Estimates, from a fitted model

# ML-estimated band-gap energy [electronvolts]; ML-estimated bulk modulus [gigapascals]; ML-estimated enthalpy of formation from the elements [eV/atom]; ML-estimated atomic volume [Å³/atom]
InP0.5Sb0.5 = 0.58 58 -0.23 29.4
Ge0.18Sn0.82S = 1.3 34.0 -0.49 24.1
Zn3Sr3Na3Sb5 = 0.60 33.2 -0.68 28.2
Cu1.83Ni0.17O = 2.4 118 -0.64 12.53
CuGaLa3O7 = 2.4 121 -3.0 14.25
Hf2K3P5S18 = 2.8 18.0 -0.9 25.2
Li3NO4 = 5.3 44.4 -1.5 9.09
Ge2Ru = 0.36 169 -0.27 15.29
Cd9Na6GeS14 = 2.6 39.5 -0.9 23.9
SnCdSrS4 = 2.6 37.7 -1.1 25.8
SnMgSb2 = 0.69 43.9 -0.21 33.6
Gd2O2.97Se0.03 (C2/m) = 5.2 135 -3.8 15.00
Cs3Nb2CrS11 (Cc) = 1.5 18.1 -1.1 28.1
ScAgP1.99As0.01Se6 (P-31c, trigonal) = 1.6 32.4 -0.63 24.2
ZnGdRbS3 = 3.6 34.6 -1.8 25.6
V0.97Ta0.03O1.01 = 0.40 188 -2.3 9.49
CsNdMo2O8 = 3.9 57 -2.5 16.49
Y2TeSn9P6O26 = 3.1 32.2 -2.2 16.68
RhI0.75Br2.25 (C2/m) = 1.4 21.2 -0.52 27.8
KAs2S4 = 2.2 15.2 -0.51 25.8
AgKP2Se6 = 2.1 19.3 -0.40 26.3
Bi2MoO10P2 = 2.1 62 -2.0 13.33
CsHf0.24W1.76O6 = 3.4 72 -2.4 15.81
Ga3Sb0.9Ge0.1S4 = 2.2 47.0 -0.80 23.2